Values estimated by a neural network (not first-principles results)

crystal	space group	theory	position of the lowest plasmon resonance [eV]
Fe3CoSi14Ru7W9	Pmmn, no. 59	ML-r2SCAN	23.6
HfTiIrSn	F-43m	ML-r2SCAN	16.8
Ba6In3Sn3Pd4	Cmcm, no. 63	ML-r2SCAN	10.1
La2PdPtGe2	P4mm	ML-r2SCAN	13.2
Pt2AgSn2	P4/mbm, no. 127	ML-r2SCAN	13.1
Y4SiCBi	Cmcm, no. 63	ML-r2SCAN	14.0
LaYAl6	P6/mmm	ML-r2SCAN	13.9
YSe	P-6m2, no. 187	ML-r2SCAN+rVV10	9.7